Approximate values from a learned model for materials that may not exist:

At the ML-r2SCAN+rVV10 with HSE06 band edges level, Al3Sc(111) on SrHfO3(001) (orthorhombic perovskite structure) shows an n-type Schottky barrier height of 1.43 eV.

According to ML-r2SCAN+rVV10 with HSE06 band edges, a NiAl(110)/Si2N2O(010) stack has an n-type Schottky barrier height of 4.09 eV.

At the ML-r2SCAN+rVV10 with HSE06 band edges level, a Cu3Au(111)/Sc2O3(110) stack shows an n-type Schottky barrier height of 2.53 eV.

At the ML-r2SCAN+rVV10 with HSE06 band edges level, a CuAu(101)/Bi2O3(010) stack shows an n-type Schottky barrier height of 1.41 eV.

According to ML-r2SCAN+rVV10 with HSE06 band edges, Ce(001) on Mg-ended KMgF3(001) (cubic perovskite structure) has an n-type Schottky barrier height of 2.60 eV.

At the ML-r2SCAN+rVV10 with HSE06 band edges level, CuZn(110) on SiO2(001) (α-cristobalite structure) shows an n-type Schottky barrier height of 3.36 eV.

At the ML-r2SCAN+rVV10 with HSE06 band edges level, a Rh(111)/corundum-structured In2O3(0001) stack shows an n-type Schottky barrier height of 0.15 eV.

According to ML-r2SCAN+rVV10 with HSE06 band edges, Pd(111) on GaPO4(01−12) (berlinite structure) has an n-type Schottky barrier height of 2.86 eV.

According to ML-r2SCAN+rVV10 with HSE06 band edges, NiAl(110) on CdF2(110) (fluorite structure) has an n-type Schottky barrier height of 0.13 eV.

At the ML-r2SCAN+rVV10 with HSE06 band edges level, a Li(110)/LaInO3(001) stack shows an n-type Schottky barrier height of 0.70 eV.

According to ML-r2SCAN+rVV10 with HSE06 band edges, Y(0001) on CaF2(111) (fluorite structure) has an n-type Schottky barrier height of 1.94 eV.

According to ML-r2SCAN+rVV10 with HSE06 band edges, a Cu(111)/Y2Si2O7(111) stack has an n-type Schottky barrier height of 2.55 eV.

At the ML-r2SCAN+rVV10 with HSE06 band edges level, a RuAl(110)/SnO2(101) stack shows an n-type Schottky barrier height of -0.13 eV.

According to ML-r2SCAN+rVV10 with HSE06 band edges, a Pt(001)/YF3(001) stack has an n-type Schottky barrier height of 5.38 eV.

According to ML-r2SCAN+rVV10 with HSE06 band edges, a CuPd(110)/LaOCl(001) stack has an n-type Schottky barrier height of 1.97 eV.

According to ML-r2SCAN+rVV10 with HSE06 band edges, a Pd(111)/MgWO4(010) stack has an n-type Schottky barrier height of 1.37 eV.

At the ML-r2SCAN+rVV10 with HSE06 band edges level, an Ag(111)/CaWO4(001) stack shows an n-type Schottky barrier height of 1.13 eV.

At the ML-r2SCAN+rVV10 with HSE06 band edges level, an Ag(111)/MgWO4(010) stack shows an n-type Schottky barrier height of 0.97 eV.

According to ML-r2SCAN+rVV10 with HSE06 band edges, Rh(111) on LaScO3(010) (orthorhombic perovskite structure) has an n-type Schottky barrier height of 3.49 eV.

At the ML-r2SCAN+rVV10 with HSE06 band edges level, Cu3Au(111) on ZrO2(001) (tetragonal zirconia structure) shows an n-type Schottky barrier height of 1.23 eV.

At the ML-r2SCAN+rVV10 with HSE06 band edges level, a Cd(0001)/KCl(001) stack shows an n-type Schottky barrier height of 2.77 eV.

At the ML-r2SCAN+rVV10 with HSE06 band edges level, a CuZn(110)/KBr(110) stack shows an n-type Schottky barrier height of 2.64 eV.

According to ML-r2SCAN+rVV10 with HSE06 band edges, a Ba(110)/LiNbO3(11−20) stack has an n-type Schottky barrier height of 0.42 eV.

At the ML-r2SCAN+rVV10 with HSE06 band edges level, a Sb(0001)/ThO2(111) stack shows an n-type Schottky barrier height of 3.39 eV.